Within ML-HSE06 + SOC, InAs/In0.5625Ga0.4375As0.625Sb0.375 on GaSb(001) (remark: this method failed a lab check) is found to have an Ec(In0.5625Ga0.4375As0.625Sb0.375) - Ec(InAs) of 0.25 eV.

Within ML-HSE06 + SOC, InAs0.75Sb0.25/Al0.4375Ga0.5625As0.125Sb0.875 on InP(110) (remark: this method failed a lab check) is found to have an Ec(Al0.4375Ga0.5625As0.125Sb0.875) - Ec(InAs0.75Sb0.25) of 0.83 eV.

Within ML-HSE06 + SOC, InP/In0.75Ga0.25As on In0.625Al0.375As(001) (remark: this method failed a lab check) is found to have an Ec(In0.75Ga0.25As) - Ec(InP) of -0.44 eV.

Within ML-HSE06 + SOC, the junction between Al0.5625In0.4375As and InP, strained to Al0.1875Ga0.8125Sb (110) (remark: this method failed a lab check) is found to have an Ec(InP) - Ec(In0.4375Al0.5625As) of -0.21 eV.

the junction between Ga0.625Al0.375As and In0.125Ga0.875As0.875P0.125, strained to Si0.46875Ge0.53125 (110) was studied in ML-HSE06 + SOC (remark: this method failed a lab check), where its Ec(In0.125Ga0.875As0.875P0.125) - Ec(Al0.375Ga0.625As) equals -0.26 eV.

Within ML-HSE06 + SOC, the junction between Ge and Si0.1875Ge0.71875Sn0.09375, strained to Ge (110) (remark: this method failed a lab check) is found to have an Ec(Si0.1875Ge0.71875Sn0.09375) - Ec(Ge) of -0.03 eV.

the junction between GaSb0.5625As0.4375 and Al0.125Ga0.875P0.875Sb0.125, strained to GaP (001) was studied in ML-HSE06 + SOC (remark: this method failed a lab check), where its Ec(Al0.125Ga0.875P0.875Sb0.125) - Ec(GaAs0.4375Sb0.5625) equals 0.17 eV.

Within ML-HSE06 + SOC, Al0.625Ga0.375P/Al0.1875Ga0.8125As on GaAs(001) (remark: this method failed a lab check) is found to have an Ec(Al0.1875Ga0.8125As) - Ec(Al0.625Ga0.375P) of 0.29 eV.

Within ML-HSE06 + SOC, In0.6875Ga0.3125As0.6875Sb0.3125/In0.125Al0.625Ga0.25As0.1875Sb0.8125 on GaSb(001) (remark: this method failed a lab check) is found to have an Ec(In0.125Al0.625Ga0.25As0.1875Sb0.8125) - Ec(In0.6875Ga0.3125As0.6875Sb0.3125) of 1.15 eV.

Within ML-HSE06 + SOC, In0.3125Ga0.6875As0.125Sb0.875/In0.8125Ga0.1875As on InP(001) (remark: this method failed a lab check) is found to have an Ec(In0.8125Ga0.1875As) - Ec(In0.3125Ga0.6875As0.125Sb0.875) of -0.75 eV.

Within ML-HSE06 + SOC, In0.3125Ga0.6875As0.4375P0.5625/AlAs on ZnSe(001) (remark: this method failed a lab check) is found to have an Ec(AlAs) - Ec(In0.3125Ga0.6875As0.4375P0.5625) of 0.08 eV.

the junction between Ga0.4375Al0.5625Sb and In0.6875Al0.25Ga0.0625As0.6875Sb0.3125, strained to InAs0.9375Sb0.0625 (001) was studied in ML-HSE06 + SOC (remark: this method failed a lab check), where its Ec(In0.6875Al0.25Ga0.0625As0.6875Sb0.3125) - Ec(Al0.5625Ga0.4375Sb) equals -0.92 eV.

the junction between Zn0.875Hg0.125Te and Cd0.625Zn0.375Se, strained to InP (001) was studied in ML-HSE06 + SOC (remark: this method failed a lab check), where its Ec(Zn0.375Cd0.625Se) - Ec(Hg0.125Zn0.875Te) equals -1.07 eV.

the junction between In0.0625Al0.6875Ga0.25N and Ga0.6875Al0.3125N, strained to In0.0625Ga0.9375N (0001) was studied in ML-HSE06 + SOC (remark: this method failed a lab check), where its Ec(Al0.3125Ga0.6875N) - Ec(In0.0625Al0.6875Ga0.25N) equals -0.26 eV.

Within ML-HSE06 + SOC, the junction between Cd0.0625Zn0.9375Te and Al0.625Ga0.375As0.3125Sb0.6875, strained to GaSb (001) (remark: this method failed a lab check) is found to have an Ec(Al0.625Ga0.375As0.3125Sb0.6875) - Ec(Zn0.9375Cd0.0625Te) of -0.23 eV.

the junction between AlP and AlSb, strained to GaAs (110) was studied in ML-HSE06 + SOC (remark: this method failed a lab check), where its Ec(AlSb) - Ec(AlP) equals -0.07 eV.

Within ML-HSE06 + SOC, InAs/In0.1875Al0.8125As on GaSb(001) (remark: this method failed a lab check) is found to have an Ec(In0.1875Al0.8125As) - Ec(InAs) of 0.92 eV.

Within ML-HSE06 + SOC, the junction between In0.3125Al0.6875As0.6875Sb0.3125 and Cd0.5625Mg0.4375S0.75Se0.25, strained to InP0.8125Sb0.1875 (110) (remark: this method failed a lab check) is found to have an Ec(Cd0.5625Mg0.4375S0.75Se0.25) - Ec(In0.3125Al0.6875As0.6875Sb0.3125) of -0.49 eV.

Within ML-HSE06 + SOC, the junction between In0.5625Al0.4375As0.375P0.625 and Ga0.375In0.625P, strained to Si0.5Ge0.5 (001) (remark: this method failed a lab check) is found to have an Ec(In0.625Ga0.375P) - Ec(In0.5625Al0.4375As0.375P0.625) of -0.14 eV.

Si0.5625Ge0.4375/In0.6875Al0.3125As0.625P0.375 on Ge0.9Sn0.1(001) was studied in ML-HSE06 + SOC (remark: this method failed a lab check), where its Ec(In0.6875Al0.3125As0.625P0.375) - Ec(Si0.5625Ge0.4375) equals 0.38 eV.

Within ML-HSE06 + SOC, the junction between In0.625Ga0.375As0.9375Sb0.0625 and ZnTe0.625S0.375, strained to InP (001) (remark: this method failed a lab check) is found to have an Ec(ZnS0.375Te0.625) - Ec(In0.625Ga0.375As0.9375Sb0.0625) of 1.01 eV.

Within ML-HSE06 + SOC, the junction between In0.0625Al0.625Ga0.3125N and AlN, strained to AlN (0001) (remark: this method failed a lab check) is found to have an Ec(AlN) - Ec(In0.0625Al0.625Ga0.3125N) of 0.96 eV.

the junction between MgS and Ga0.375Al0.625As, strained to GaAs (001) was studied in ML-HSE06 + SOC (remark: this method failed a lab check), where its Ec(Al0.625Ga0.375As) - Ec(MgS) equals -0.07 eV.

the junction between Ga0.3125In0.6875As and In0.6875Al0.3125As0.875Sb0.125, strained to GaSb (110) was studied in ML-HSE06 + SOC (remark: this method failed a lab check), where its Ec(In0.6875Al0.3125As0.875Sb0.125) - Ec(In0.6875Ga0.3125As) equals 0.41 eV.

Within ML-HSE06 + SOC, the junction between AlP0.0625As0.9375 and Al0.625In0.375P, strained to GaAs (001) (remark: this method failed a lab check) is found to have an Ec(In0.375Al0.625P) - Ec(AlAs0.9375P0.0625) of -0.07 eV.

the junction between InP0.5625As0.4375 and In0.4375Al0.5625As0.625P0.375, strained to InP (001) was studied in ML-HSE06 + SOC (remark: this method failed a lab check), where its Ec(In0.4375Al0.5625As0.625P0.375) - Ec(InAs0.4375P0.5625) equals 0.67 eV.

Within ML-HSE06 + SOC, the junction between ZnSe and GaSb0.375P0.625, strained to GaAs (001) (remark: this method failed a lab check) is found to have an Ec(GaP0.625Sb0.375) - Ec(ZnSe) of 0.26 eV.

the junction between In0.1875Ga0.8125As0.6875Sb0.3125 and Al0.3125In0.6875P, strained to InP (001) was studied in ML-HSE06 + SOC (remark: this method failed a lab check), where its Ec(In0.6875Al0.3125P) - Ec(In0.1875Ga0.8125As0.6875Sb0.3125) equals 0.49 eV.

Within ML-HSE06 + SOC, the junction between Al0.5625Ga0.4375As0.9375P0.0625 and Al0.0625Ga0.9375As0.75Sb0.25, strained to GaAs (001) (remark: this method failed a lab check) is found to have an Ec(Al0.0625Ga0.9375As0.75Sb0.25) - Ec(Al0.5625Ga0.4375As0.9375P0.0625) of -0.21 eV.

Within ML-HSE06 + SOC, the junction between Ge0.375Si0.625 and Ge0.9375Si0.0625, strained to Si0.75Ge0.25 (001) (remark: this method failed a lab check) is found to have an Ec(Si0.0625Ge0.9375) - Ec(Si0.625Ge0.375) of 0.24 eV.

the junction between GaSb and In0.375Al0.5Ga0.125P, strained to InP (001) was studied in ML-HSE06 + SOC (remark: this method failed a lab check), where its Ec(In0.375Al0.5Ga0.125P) - Ec(GaSb) equals -0.30 eV.

the junction between InP0.875As0.125 and In0.25Al0.625Ga0.125As, strained to InAs0.9375Sb0.0625 (110) was studied in ML-HSE06 + SOC (remark: this method failed a lab check), where its Ec(In0.25Al0.625Ga0.125As) - Ec(InAs0.125P0.875) equals 0.29 eV.